Crystal & Space group & System & Theory & Result \\
\hline
La3BiN & P63/mmc & (11-20) facet & ML-r2SCAN+rVV10 & work function 2.9 eV \\
Fe2Li5Al & Pbam & (201) facet & ML-r²SCAN & surface energy 0.8 J/m2 \\
HfRu on β-Ga2O3(100) & - & - & ML-r²SCAN & interface energy -1.8 J/m² \\
Y4Cu6MnS10 & P-1 & v_{Y}^0, Y-rich & ML-r2SCAN+rVV10 & formation energy 7.0 eV \\